ML estimates (not simulated directly)

Calculations on SrMgSnS<sub>4</sub> [No. 40] with ML-r2SCAN+rVV10 yield a hole effective mass m<sub>h</sub>* of 1.5 m_0.

With ML-r2SCAN+rVV10, we obtain for MgZnTe2P2Se7 [P2/c] a CBM effective mass of 0.8 m_0.